Estimates, from a fitted model

# ML-estimated band gap energy [eV]; ML-estimated Debye temperature [K]; ML-estimated Young's modulus [GPa]; ML-estimated bulk modulus [GPa]; ML-estimated room-temperature thermal conductivity [W/(m K)]
tetragonal Cu1.27Ag0.73ZnSnS4 (I-4, tetragonal): 1.53 276 68 64 1.79
Ba2Ta2Mn3ZnO14: 2.08 407 172 130 1.71
As2P: 0.28 262 62 33.6 8.7
tetragonal AgAl0.25Ga0.75S2 (I-42d, tetragonal): 2.84 258 58 67 0.76
Ta2Ge2O7: 2.81 398 155 108 2.40
Rb2Mg6S7: 4.13 311 47.7 38.4 2.31
Sb1.9P0.1O3: 3.35 253 49.8 32.7 1.52
InLi2Te3: 1.73 166 23.7 23.5 1.97
InSnAs0.8Sb0.2Se: 0.52 183 45.8 38.4 1.45
CsBi3O5: 2.69 180 46.8 29.8 1.01
Cs2MnH9: 3.37 191 18.5 12.9 1.47
Ag6Sn3GeTe10: 0.29 151 34.0 34.4 0.384
In8S0.8Te14.2: 0.98 157 32.4 23.5 0.58
ordered Ga1.75Al0.25S3: 3.24 317 64 46.2 1.92
Li3NdRe2Cl14: 2.06 189 24.1 20.5 0.84
KAl(TeO3)2: 4.29 311 68 43.1 1.75
K2ZnSi2S6: 3.81 257 34.6 23.8 1.23
rhombohedral Sb1.84Cl0.16Te2Se (R-3m, rhombohedral): 0.45 178 47.5 41.2 0.70
Pb0.88Cd0.12I2: 2.46 104 18.8 15.4 0.387
Mn(SH)K: 2.74 275 41.3 29.9 3.37
Na0.12K0.88Ag2PS4: 2.91 222 38.2 41.8 0.479
Hg3PS4F: 2.62 166 39.3 37.2 0.501
Li2CoSn3S7.2O0.8: 1.60 281 62 46.7 1.12
CdSiSb2: 0.99 223 64 56 4.68